Nominal ML-estimated direct gap of Eu3Cu2Sn2Se8: 1.50 eV
Nominal ML-estimated direct gap of OsP3Si3 (P21, no. 4): 1.91 eV